Estimated by a model fitted to DFT

film of BaF₂(111) on rhombohedral LaAlO₃(011̄2) / ML-r2SCAN+rVV10 / work of separation 0.72 J/m²
Fe(110) on top of X1 oxyorthosilicate-structured La₂SiO₅(1̄01) / ML-r2SCAN+rVV10 (remark: this method failed a lab check: a work of adhesion's change between two substrates) / work of separation 1.34 J/m²
In(101) on top of M′-fergusonite-structured YTaO₄(010) / ML-r2SCAN+rVV10 (remark: this method failed a lab check: a work of adhesion's change between two substrates) / work of separation 0.44 J/m²
Ce(111) on top of TiSi-ended Mn5Si3-structured Ti₅Si₃(0001) / ML-r2SCAN+rVV10 (remark: this method has passed no lab check, and failed one on pairs that react) / work of separation 2.72 J/m²
film of LiPd(0001) on LaB₆(111) / ML-r2SCAN+rVV10 / work of separation 2.16 J/m²
film of Ag(110) on SnTe(111) / ML-r2SCAN+rVV10 (remark: this method failed a lab check: work of separation) / work of separation 0.99 J/m²
film of FeNi₃(100) on Ta₄N₅(001) / ML-r2SCAN+rVV10 / work of separation 2.86 J/m²
Im-3m Mo(110) on Pmn21 Ag3AsS4(010) / ML-r2SCAN+rVV10 (remark: this method failed a lab check: work of separation) / work of separation 2.66 J/m²
film of Mg(101̄0) on CuAl₂(110) / ML-r2SCAN+rVV10 / work of separation 1.72 J/m²
Pnnm Pd2B(110) on Pm-3m LaPb3(110) / ML-r2SCAN+rVV10 / work of separation 2.19 J/m²
film of Pt₂B(0001) on Ag(100) / ML-r2SCAN+rVV10 / work of separation 2.91 J/m²
film of Rh(111) on TaAs₂(201̄) / ML-r2SCAN+rVV10 / work of separation 3.47 J/m²